{"formula": "NiCu2Cl4", "sg": "P321", "xc": "ML-r2SCAN", "hole mass [m_e]": 5.2}
{"formula": "Mn2Cs3S4", "sg": "P21/c", "xc": "ML-r2SCAN+U", "hole mass [m_e]": 13.5}
{"formula": "KBrCl6", "sg": "P-1", "xc": "ML-r2SCAN+rVV10", "hole mass [m_e]": 3.04}
{"formula": "Sc2SrF8", "sg": "I-42m", "xc": "ML-r2SCAN", "hole mass [m_e]": 8.3}
{"formula": "Ta2SrN4", "sg": "Cc", "xc": "ML-r2SCAN", "hole mass [m_e]": 3.09}
{"formula": "Ge12H24N3O12Tb", "sg": "R3", "xc": "ML-r2SCAN+rVV10", "hole mass [m_e]": 6.7}
{"formula": "Cd5Sb2Se4S4", "sg": "P42/m", "case": "carriers: holes", "xc": "ML-HSE06 with spin-orbit coupling where it matters, averaged at 300 K, over all directions", "mean hole mass in HSE06 [mₑ]": 1.32}
{"formula": "NaLiHfPtCl2O12", "sg": "C2/c", "xc": "ML-r2SCAN", "hole mass [m_e]": 9.4}
{"formula": "Dy6Pr17LaO36", "sg": "P1", "xc": "ML-r2SCAN", "hole mass [m_e]": 6.4}
{"formula": "VSrTlO4", "sg": "Pnma", "xc": "ML-r2SCAN", "hole mass [m_e]": 1.92}
{"formula": "CsLiHfHgS4", "sg": "Cc", "xc": "ML-r2SCAN", "hole mass [m_e]": 1.92}
{"formula": "La3Ga5GeO14", "sg": "P321", "xc": "ML-r2SCAN", "hole mass [m_e]": 5.2}
{"formula": "C10H8Br2N2Te2Si", "sg": "P-1", "xc": "ML-r2SCAN+rVV10", "hole mass [m_e]": 3.12}
{"formula": "Ca2Sb2O7", "sg": "P3c1", "xc": "ML-r2SCAN", "hole mass [m_e]": 3.9}
{"formula": "RbKLiAlF6", "sg": "R-3m", "xc": "ML-r2SCAN", "hole mass [m_e]": 10.3}
{"formula": "BaCa6O17P4", "sg": "R-3m", "xc": "ML-r2SCAN", "hole mass [m_e]": 12.0}
{"formula": "H14C15IO2F3", "sg": "P63mc", "xc": "ML-r2SCAN+rVV10", "hole mass [m_e]": 8.0}
{"formula": "CdBeSi2As4", "sg": "P3c1", "xc": "ML-r2SCAN", "hole mass [m_e]": 0.37}
{"formula": "BiSr2NaO", "sg": "P4/mmm", "xc": "ML-r2SCAN+rVV10", "hole mass [m_e]": 0.204}
{"formula": "C18H16O4", "sg": "P4/nmm", "xc": "ML-r2SCAN", "hole mass [m_e]": 5.8}
{"formula": "Ga2SeS", "sg": "P-3m1", "xc": "ML-r2SCAN+rVV10", "hole mass [m_e]": 0.44}
{"formula": "Ge2TeSe", "sg": "Pm", "xc": "ML-HSE06 + spin-orbit coupling", "hole mass [m_e]": 0.128}
{"formula": "NH4CH2NS2", "sg": "Cm", "xc": "ML-r2SCAN+rVV10", "hole mass [m_e]": 3.01}
{"formula": "Ac2YCs3O6", "sg": "C2/m", "xc": "ML-r2SCAN", "hole mass [m_e]": 2.08}